Estimated by a model fitted to DFT

GaP, Mg_{Ga}–Coᵢ complex by ML-hybrid DFT (HSE06) (remark: shallow levels aren't counted) => ε(0/-) − Ev 2.23 eV
ferroelectric orthorhombic HfO₂, In_{Hf}–Hfᵢ complex by ML-predicted hybrid DFT (HSE06) (remark: shallow levels aren't counted) => ε(0/-) − Ev 4.83 eV
zircon-type HfSiO₄, Sr_{Hf}–V_{Hf} complex by surrogate hybrid DFT (HSE06) (remark: shallow levels aren't counted) => ε(2-/4-) − Ev 2.36 eV
HfZrO4 (space group Pc), Mg on Zr's site next to Sb on Zr's site, an ordered alloy by ML-predicted hybrid DFT (HSE06) (remark: shallow levels aren't counted) => ε(+/-) − Ev 1.03 eV
beta-Si3N4 (space group P63/m), Sn on Si's site next to Ti on Si's site by estimated hybrid DFT (HSE06) (remark: shallow levels aren't counted) => ε(2-/3-) − Ev 4.63 eV
C (space group Fd3̄m), Ga_{C}–Hᵢ complex by estimated hybrid DFT (HSE06) (remark: shallow levels aren't counted) => ε(-/2-) − Ev 4.94 eV
Si, Al_{Si}–Zn_{Si} complex by ML-predicted hybrid DFT (HSE06) (remark: shallow levels aren't counted) => ε(0/-) − Ev 0.28 eV
hexagonal BN, C_{B}–Lu_{B} complex by ML-hybrid DFT (HSE06) (remark: shallow levels aren't counted) => ε(2+/+) − Ev 0.04 eV